Machine-learning estimates, not calculations

SiC [F-43m], S migration by the vacancy mechanism, 3C, on C's site, paired with a vacancy of C, charge 0
functional: ML-r²SCAN
migration barrier: 4.14 eV

hexagonal GaN [P6₃mc], Clᵢ diffusion, wurtzite, +3 charge state
functional: ML-r²SCAN
migration barrier: 1.53 eV

cubic ZnSe [F4̄3m], carbon–vacancy pair moving on the selenium sublattice, zinc-blende, neutral
functional: ML-estimated HSE06
migration barrier: 2 eV

trigonal GeO₂ [P3₁21], Cᵢ diffusion, α-quartz, -2 charge state
functional: ML-estimated r²SCAN
migration barrier: 1.77 eV

ZnTe [F-43m], As migration by the interstitial mechanism, zinc-blende, charge +1
functional: ML-estimated r²SCAN
migration barrier: 0.45 eV

rhombohedral Al₂O₃ [R3̄c], tellurium–vacancy pair moving on the oxygen sublattice, corundum, neutral
functional: ML-estimated HSE06
migration barrier: 5.03 eV

cubic Si [Fd3̄m], Clᵢ diffusion, diamond-cubic, -1 charge state
functional: ML-HSE06
migration barrier: 1.27 eV

TiO2 [P42/mnm], Be migration by the vacancy mechanism, rutile, on Ti's site, paired with a vacancy of Ti, charge -6
functional: surrogate HSE06
migration barrier: 1.48 eV